Machine-learning estimates for possibly hypothetical materials (not simulated directly)

## Hg4NiAs4P6 (#216), (110) surface plane
ML-DFT (r2SCAN) results
electron work function: 4.83 eV

## neodymium aluminum oxide (#62)
ML-DFT (r2SCAN) results
ion-clamped dielectric constant: 4.18

## crystalline Hf3Au deposited on a-HfO2
ML-DFT (r2SCAN) results
remark: a learned potential made the glass
unrelaxed work of adhesion: 3.88 J/m^2

## Sn3Zn3Te2O12 (Ia-3d)
ML-DFT (r2SCAN) results
shear modulus: 44.8 GPa

## Y2Au/AlP(110) contact
ML-r²SCAN with HSE06 band edges results
remark: this method failed a lab check
E_c − E_F at the interface: 0.40 eV

## amorphous Si53Al47 oxide
ML-hybrid DFT (HSE06) results
remark: a learned potential made the glass
predicted band gap including tail states: 5.74 eV

## AlN/InAs0.125P0.875 heterostructure, coherently strained to (110)-oriented GaSb
ML-HSE06 with spin–orbit coupling results
remark: this method failed a lab check
valence-band offset (AlN minus InAs0.125P0.875): -0.83 eV

## Al0.4375Ga0.5625As/Al0.5625Ga0.4375As on In0.3125Al0.6875P(001)
ML-HSE06 with spin–orbit coupling results
remark: this method failed a lab check
conduction-band offset (Al0.5625Ga0.4375As minus Al0.4375Ga0.5625As): -0.09 eV

## Pb2Cs3P7O21 (#2)
ML-DFT (r2SCAN) results
CBM effective mass: 2.54 mₑ

## Cu2FeY5Ba2N6 (#36)
ML-DFT (PBEsol) results
shear modulus: 47.9 GPa

## LaY3B4O12 (#155)
ML-DFT (r2SCAN) results
m_h: 2.83 mₑ

## CaY4GaGe2Pd12 (#38)
ML-DFT (r2SCAN) results
bare plasma frequency ω_pl: 3.11 eV

## GaTeS glass (atomic ratio Ga:Te:S = 14:59:27)
ML-r²SCAN with HSE06's shift results
remark: a learned potential made the glass; this method failed a lab check
predicted Tauc-plot optical bandgap: 0.63 eV

## PdSi(101) [Pnma]/CdSiAs2(101) [I-42d] interface
ML-r²SCAN+rVV10 with HSE06 band edges results
remark: this method failed a lab check
E_c − E_F at the interface: 0.89 eV

## AlHfB4 (#191)
ML-DFT (r2SCAN) results
enthalpy of formation: -0.49 eV per atom

## In0.6875Ga0.3125As0.5Sb0.5/Al0.1875Ga0.8125Sb heterostructure, coherently strained to (001)-oriented InP
ML-HSE06 with spin–orbit coupling results
remark: this method failed a lab check
valence-band offset (In0.6875Ga0.3125As0.5Sb0.5 minus Al0.1875Ga0.8125Sb): -0.15 eV